Estimated by a model fitted to DFT

Q: What does ML-r2SCAN+rVV10 give for an YMg(100)/hexagonal NbN(10-11) junction?
A: The work of separation is 3.3 J/m².